Machine-learning estimates for real and hypothetical materials.

[ML-r²SCAN+rVV10] 1L arsenene/TaC(100): W_ad (unrelaxed) = 0.93 J/m^2
[ML-r²SCAN+rVV10] 1L ZrSe2/Au(111): W_ad (unrelaxed) = 0.65 J/m^2
[ML-r²SCAN+rVV10] 1L BiOCl/VSe2: W_ad (unrelaxed) = 0.23 J/m^2
[ML-r²SCAN+rVV10] 1L SnSe2/Nb(110): W_ad (unrelaxed) = 6.89 J/m^2
[ML-r²SCAN+rVV10] 1L SnS2/Al(100): W_ad (unrelaxed) = 7.55 J/m^2
[ML-r²SCAN+rVV10] monolayer Bi2Te3 on Au(111): W_ad (unrelaxed) = 0.75 J/m^2
[ML-r²SCAN+rVV10] 1L BiOCl/TiSe2: W_ad (unrelaxed) = 0.22 J/m^2
[ML-r²SCAN+rVV10] 1L ZrS2/V(110): W_ad (unrelaxed) = 3.41 J/m^2
[ML-r²SCAN+rVV10] 1L WSSe (Se side down)/Mg(10-10): W_ad (unrelaxed) = 0.43 J/m^2
[ML-r²SCAN+rVV10] monolayer phosphorene on Al(110): W_ad (unrelaxed) = 0.93 J/m^2
[ML-r²SCAN+rVV10] monolayer Bi2Te3 on Ru(10-10): W_ad (unrelaxed) = 3.34 J/m^2
[ML-r²SCAN+rVV10] 1L PdS2/AuAl2(111): W_ad (unrelaxed) = 1.42 J/m^2
[ML-r²SCAN+rVV10] 1L MoTe2/HfTe2: W_ad (unrelaxed) = 0.27 J/m^2
[ML-r²SCAN+rVV10] 1L SnS2/Cu(100): W_ad (unrelaxed) = 3.89 J/m^2
[ML-r²SCAN+rVV10] monolayer WSi2N4 on Ag(111): W_ad (unrelaxed) = 0.45 J/m^2
[ML-r²SCAN+rVV10] 1L h-BN/AuAl2(111): W_ad (unrelaxed) = 0.30 J/m^2
[ML-r²SCAN+rVV10] monolayer Bi2Se3 on Co(0001): W_ad (unrelaxed) = 1.94 J/m^2
[ML-r²SCAN+rVV10] monolayer ZrS2 on Re(10-10): W_ad (unrelaxed) = 2.69 J/m^2
[ML-r²SCAN+rVV10] 1L PdSe2/Ru(0001): W_ad (unrelaxed) = 3.44 J/m^2
[ML-r²SCAN+rVV10] 1L h-BN/PtTe: W_ad (unrelaxed) = 0.26 J/m^2
[ML-r²SCAN+rVV10] monolayer MoSSe (S side down) on Al(110): W_ad (unrelaxed) = 0.75 J/m^2
[ML-r²SCAN+rVV10] 1L MoSSe (Se side down)/ZrSiS: W_ad (unrelaxed) = 0.30 J/m^2
[ML-r²SCAN+rVV10] monolayer GeSe on V(110): W_ad (unrelaxed) = 4.86 J/m^2
[ML-r²SCAN+rVV10] monolayer Bi2Te3 on Pt(100): W_ad (unrelaxed) = 2.55 J/m^2